Surrogate-model predictions

## trigonal Li₂ZrF₆ (10-10)/monoclinic LiTa₃O₈ (010) interface
surrogate r2SCAN+rVV10 results
work of separation: 1.08 J m⁻²

## Im-3m V(111) on P63/mmc Ho(10-11)
surrogate r2SCAN+rVV10 results
work of separation: 3.31 J m⁻²

## R-3m PtCoO2(0001) on P-3m1 Nd2O3(0001)
surrogate r2SCAN+rVV10 results
remark: this method failed a lab check: work of separation
work of separation: 2.68 J m⁻²

## orthorhombic La₂TiO₅ (100)/tetragonal CsAgO (110) interface
surrogate r2SCAN+rVV10 results
work of separation: 0.87 J m⁻²

## cubic AuZn (110)/hexagonal Mo₂GaC (0001) interface
surrogate r2SCAN+rVV10 results
work of separation: 3.77 J m⁻²

## tetragonal BaO₂ (110)/cubic GeTe (100) interface
surrogate r2SCAN+rVV10 results
work of separation: 0.47 J m⁻²

## orthorhombic TaB (010)/rhombohedral Ti₅Al₂C₃ (0001) interface
surrogate r2SCAN+rVV10 results
work of separation: 5.4 J m⁻²

## cubic Li (100)/orthorhombic Ti₂Se (100) interface
surrogate r2SCAN+rVV10 results
work of separation: 1.68 J m⁻²

## cubic Rh (111)/tetragonal NbP (001) interface
surrogate r2SCAN+rVV10 results
work of separation: 5.39 J m⁻²

## RuAl (110)/PbO (001) (litharge type) interface
surrogate r2SCAN+rVV10 results
remark: this method failed a lab check: a work of adhesion's change between two substrates
work of separation: 0.95 J m⁻²

## Pnma Pt2Ge3(201) on Pnma NiGe(011)
surrogate r2SCAN+rVV10 results
work of separation: 2.05 J m⁻²

## tetragonal Ni₃P (110)/tetragonal WSi₂ (101) interface
surrogate r2SCAN+rVV10 results
work of separation: 3.2 J m⁻²